| crystal | symmetry | method | compression modulus [GPa] |
|---|---|---|---|
| Li6ScTa3Si6O24 | P1, #1 | ML-DFT (r2SCAN) | 106 |
| In16P15N | I-43m, #217 | ML-r²SCAN+rVV10 | 72 |
| Al2Ti3Pd17Au6 | P4/mmm, #123 | ML-DFT (r2SCAN) | 177 |
| BaAsF5 | Pbcm, #57 | ML-DFT (r2SCAN) | 36 |